# A fitted model's guesses for known or invented materials

[ML-HSE06 + SOC] interface of Hg0.6875Cd0.0625Mg0.25S0.6875Te0.3125 with Cd0.1875Mg0.8125Se on GaAs(110) (remark: this method failed a lab check): conduction band offset Ec(second layer) − Ec(first layer) = 1.2 eV